| Crystal | Symmetry | Theory | Estimated band gap [eV] |
|---|---|---|---|
| Ag8TiS6 | Pna21 | ML-r²SCANh | 1.70 |
| NbTi11Si24 | C2 | ML-r2SCAN meta-GGA | 0.00 |
| InGaS | P4/nmm | ML-r²SCAN+rVV10 | 0.00 |
| NaCa2Se | R-3m | ML-r2SCAN meta-GGA | 0.00 |